Mg0.125Zn0.875O/Al0.875Ga0.125N interface, pseudomorphic on In0.0625Ga0.9375N(0001) by ML-HSE06 + spin-orbit coupling (remark: this method failed a lab check) -> conduction band offset (Al0.875Ga0.125N relative to Mg0.125Zn0.875O) 1.28 eV
GaSb/In0.125Ga0.875P0.125Sb0.875 interface, pseudomorphic on Al0.5625Ga0.4375Sb(001) by ML-HSE06 + spin-orbit coupling (remark: this method failed a lab check) -> conduction band offset (In0.125Ga0.875P0.125Sb0.875 relative to GaSb) -0.16 eV
In0.125Ga0.875As0.1875Sb0.8125/Al0.0625Ga0.9375As0.0625Sb0.9375 interface, pseudomorphic on InAs(001) by ML-HSE06 + spin-orbit coupling (remark: this method failed a lab check) -> conduction band offset (Al0.0625Ga0.9375As0.0625Sb0.9375 relative to In0.125Ga0.875As0.1875Sb0.8125) 0.23 eV
In0.5Al0.0625Ga0.4375As/AlAs0.0625Sb0.9375 interface, pseudomorphic on GaAs(001) by ML-HSE06 + spin-orbit coupling (remark: this method failed a lab check) -> conduction band offset (AlAs0.0625Sb0.9375 relative to In0.5Al0.0625Ga0.4375As) 0.32 eV
In0.375Ga0.625As0.0625Sb0.9375/AlAs0.125Sb0.875 interface, pseudomorphic on GaSb(110) by ML-HSE06 + spin-orbit coupling (remark: this method failed a lab check) -> conduction band offset (AlAs0.125Sb0.875 relative to In0.375Ga0.625As0.0625Sb0.9375) 0.57 eV
GaSb/InAs0.125P0.5625Sb0.3125 interface, pseudomorphic on InAs(001) by ML-HSE06 + spin-orbit coupling (remark: this method failed a lab check) -> conduction band offset (InAs0.125P0.5625Sb0.3125 relative to GaSb) -0.56 eV
Al0.0625Ga0.9375As0.1875Sb0.8125/InAs0.0625P0.9375 interface, pseudomorphic on GaSb(001) by ML-HSE06 + spin-orbit coupling (remark: this method failed a lab check) -> conduction band offset (InAs0.0625P0.9375 relative to Al0.0625Ga0.9375As0.1875Sb0.8125) -0.26 eV
In0.6875Ga0.3125As/Al0.375Ga0.625Sb on InP(001) by ML-HSE06 + spin-orbit coupling (remark: this method failed a lab check) -> conduction band offset (Al0.375Ga0.625Sb relative to In0.6875Ga0.3125As) 1.01 eV
In0.5Ga0.5As0.9375P0.0625/In0.75Al0.25As0.5625Sb0.4375 interface, pseudomorphic on GaSb(001) by ML-HSE06 + spin-orbit coupling (remark: this method failed a lab check) -> conduction band offset (In0.75Al0.25As0.5625Sb0.4375 relative to In0.5Ga0.5As0.9375P0.0625) 0.43 eV
In0.125Ga0.875P/Al0.25Ga0.75P interface, pseudomorphic on In0.344Ga0.656P(001) by ML-HSE06 + spin-orbit coupling (remark: this method failed a lab check) -> conduction band offset (Al0.25Ga0.75P relative to In0.125Ga0.875P) -0.18 eV
Cd0.25Mg0.75Se/Hg0.25Mg0.75Se interface, pseudomorphic on GaAs(001) by ML-HSE06 + spin-orbit coupling (remark: this method failed a lab check) -> conduction band offset (Hg0.25Mg0.75Se relative to Cd0.25Mg0.75Se) -0.48 eV
In0.9375Ga0.0625As0.5625Sb0.4375/In0.6875Ga0.3125As on InAs(001) by ML-HSE06 + spin-orbit coupling (remark: this method failed a lab check) -> conduction band offset (In0.6875Ga0.3125As relative to In0.9375Ga0.0625As0.5625Sb0.4375) -0.22 eV
GaAs0.1875Sb0.8125/InAs on In0.5Ga0.5P(001) by ML-HSE06 + spin-orbit coupling (remark: this method failed a lab check) -> conduction band offset (InAs relative to GaAs0.1875Sb0.8125) -0.76 eV
AlAs0.875P0.125/Al0.125Ga0.875As0.5625Sb0.4375 interface, pseudomorphic on GaAs(001) by ML-HSE06 + spin-orbit coupling (remark: this method failed a lab check) -> conduction band offset (Al0.125Ga0.875As0.5625Sb0.4375 relative to AlAs0.875P0.125) 0.23 eV
In0.1875Al0.8125P/AlAs0.5Sb0.5 interface, pseudomorphic on GaAs(001) by ML-HSE06 + spin-orbit coupling (remark: this method failed a lab check) -> conduction band offset (AlAs0.5Sb0.5 relative to In0.1875Al0.8125P) 0.19 eV
Zn0.1875Cd0.8125Te/HgS interface, pseudomorphic on Zn0.125Cd0.875Te(001) by ML-HSE06 + spin-orbit coupling (remark: this method failed a lab check) -> conduction band offset (HgS relative to Zn0.1875Cd0.8125Te) -1.46 eV